Estimated by a model fitted to DFT

ML-estimated r²SCAN+rVV10 run on cubic Mo3Ge(100) on rock-salt HgPo(100) finished: ideal work of separation = 2.58 J/m²